{"compound": "Pd2Ga contact on ZnTe(001)", "method": "ML-r²SCAN with HSE06 band edges", "remark": "this method failed a lab check", "electron barrier [eV]": 1.28}
{"compound": "Mg2Au contact on O-terminated diamond(100)", "method": "ML-r²SCAN with HSE06 band edges", "remark": "this method failed a lab check", "electron barrier [eV]": 3.81}
{"compound": "HfSn contact on AlGaAs2(110)", "method": "ML-r²SCAN with HSE06 band edges", "remark": "this method failed a lab check", "electron barrier [eV]": 0.77}
{"compound": "Mo2N contact on AlSb(001)", "method": "ML-r²SCAN with HSE06 band edges", "remark": "this method failed a lab check", "electron barrier [eV]": 0.99}
{"compound": "YGa contact on AlAs(001)", "method": "ML-r²SCAN with HSE06 band edges", "remark": "this method failed a lab check", "electron barrier [eV]": 0.48}
{"compound": "ScPd2Ga contact on α-Ga2O3(0001)", "method": "ML-r²SCAN with HSE06 band edges", "remark": "this method failed a lab check", "electron barrier [eV]": 0.21}
{"compound": "ScNiGa2 on In2AsP(001)", "method": "ML-r²SCAN with HSE06 band edges", "remark": "this method failed a lab check", "electron barrier [eV]": -0.19}
{"compound": "RhO2 contact on Si(110), with Mo segregated at the interface", "method": "ML-r²SCAN with HSE06 band edges", "remark": "this method failed a lab check", "electron barrier [eV]": 0.56}
{"compound": "Ni2Si contact on c-BN(001)", "method": "ML-r²SCAN with HSE06 band edges", "remark": "this method failed a lab check", "electron barrier [eV]": 3.32}
{"compound": "HfSi2 on c-BN(001)", "method": "ML-r²SCAN with HSE06 band edges", "remark": "this method failed a lab check", "electron barrier [eV]": 3.22}
{"compound": "AuZn contact on ZnS(001)", "method": "ML-r²SCAN with HSE06 band edges", "remark": "this method failed a lab check", "electron barrier [eV]": 1.53}
{"compound": "IrSn contact on Ga2AsSb(110)", "method": "ML-r²SCAN with HSE06 band edges", "remark": "this method failed a lab check", "electron barrier [eV]": 0.20}
{"compound": "Nb3Os contact on c-BN(001)", "method": "ML-r²SCAN with HSE06 band edges", "remark": "this method failed a lab check", "electron barrier [eV]": 3.39}
{"compound": "WNi4 on F-terminated diamond(110)", "method": "ML-r²SCAN with HSE06 band edges", "remark": "this method failed a lab check", "electron barrier [eV]": 0.98}
{"compound": "ErH2 on β-Ga2O3(001)", "method": "ML-r²SCAN with HSE06 band edges", "remark": "this method failed a lab check; 4f levels left out", "electron barrier [eV]": -0.14}
{"compound": "Hf contact on AlN(000-1)", "method": "ML-r²SCAN with HSE06 band edges", "remark": "this method failed a lab check", "electron barrier [eV]": 0.82}